Estimated by a model fitted to DFT

ML-hybrid DFT (HSE06) gives Ti_Si–La_Si in β-Si3N4 (remark: shallow levels aren't counted) an acceptor ionization energy (0/−) of 1.3 eV.

ML-hybrid DFT (HSE06) gives N_O–Ba_Al in θ-Al2O3 (space group C2/m, monoclinic) (remark: shallow levels aren't counted) a (−/2−) thermodynamic transition level above the valence band edge of 3.76 eV.

ML-predicted hybrid DFT (HSE06) predicts that Li on Mg's site next to interstitial F in MgO (space group Fm-3m) (remark: shallow levels aren't counted) has a (+/0) thermodynamic transition level above the valence band edge of 0.22 eV.

estimated hybrid DFT (HSE06) gives Be_i–Sc_Hf in monoclinic HfO2 (space group P2_1/c, monoclinic) (remark: shallow levels aren't counted) a (2+/+) thermodynamic transition level above the valence band edge of 0.06 eV.

ML-predicted hybrid DFT (HSE06) gives As on Si's site next to interstitial Na in α-quartz SiO2 (space group P3221) (remark: shallow levels aren't counted) a (2+/+) thermodynamic transition level above the valence band edge of 2.86 eV.

surrogate hybrid DFT (HSE06) gives As on N's site next to Re on Ga's site in wurtzite GaN (space group P63mc) (remark: shallow levels aren't counted) a (3+/2+) thermodynamic transition level above the valence band edge of 0.62 eV.

ML-hybrid DFT (HSE06) predicts that N_O–Cd_Hf in ordered Hf0.5Zr0.5O2 (space group Pc, monoclinic) (modeled as an ordered alloy) (remark: shallow levels aren't counted) has a (5+/3+) thermodynamic transition level above the valence band edge of 0.83 eV.

ML-estimated hybrid DFT (HSE06) predicts that Si_O–Cu_Zn in wurtzite ZnO (remark: shallow levels aren't counted) has a (+/0) thermodynamic transition level above the valence band edge of 1.32 eV.